Estimated by a model fitted to DFT

| compound | method | remark | result |
|---|---|---|---|
| Ni(111) on Ni2Si(100) (Co2Si structure) | ML-estimated r2SCAN+rVV10 | this method has passed no lab check, and failed one on pairs that react | reversible work per unit area to separate the interface into two free surfaces 3.96 J/m^2 |
| orthorhombic zirconium disilicide (010) deposited on orthorhombic zinc monoarsenide (100) | ML-estimated r2SCAN+rVV10 | this method failed a lab check: work of separation | work per unit area to separate the interface into two free surfaces 1.95 J/m^2 |
| cubic gold(100) deposited on trigonal titanium ditelluride (0001) | ML-estimated r2SCAN+rVV10 | - | work per unit area to separate the interface into two free surfaces 0.97 J/m^2 |
| hexagonal Ti2InN(10-10) deposited on hexagonal niobium gallium carbide (10-10) | ML-estimated r2SCAN+rVV10 | - | work per unit area to separate the interface into two free surfaces 4.14 J/m^2 |
| hexagonal NdGa2(0001) deposited on tungsten(110) (Im-3m) | ML-estimated r2SCAN+rVV10 | - | work per unit area to separate the interface into two free surfaces 3.64 J/m^2 |
| orthorhombic Pd3S(001) deposited on cubic potassium auride oxide (110) | ML-estimated r2SCAN+rVV10 | this method failed a lab check: work of separation | work per unit area to separate the interface into two free surfaces 1.49 J/m^2 |
| tetragonal titanium diantimonide (112) deposited on hexagonal palladium silicide (0001) | ML-estimated r2SCAN+rVV10 | - | work per unit area to separate the interface into two free surfaces 2.24 J/m^2 |
| I4/mmm MoSi2(110) on P63mc Ru7B3(10-10) | ML-estimated r2SCAN+rVV10 | - | work per unit area to separate the interface into two free surfaces 4.89 J/m^2 |
| monoclinic zirconium tritelluride (001) deposited on tetragonal ditungsten boride (001) | ML-estimated r2SCAN+rVV10 | - | work per unit area to separate the interface into two free surfaces 2.45 J/m^2 |
| P-3m1 CaMg2Bi2(10-11) on C2/c SnNb2O6(001) | ML-estimated r2SCAN+rVV10 | - | work per unit area to separate the interface into two free surfaces 1.06 J/m^2 |
| K(110) on WSi-ended W5Si3(110) (W5Si3 structure) | ML-estimated r2SCAN+rVV10 | this method has passed no lab check, and failed one on pairs that react | reversible work per unit area to separate the interface into two free surfaces 1.08 J/m^2 |
| P42/mnm MnO2(100) on Pnma SrCaSi(100) | ML-estimated r2SCAN+rVV10 | - | work per unit area to separate the interface into two free surfaces 2.15 J/m^2 |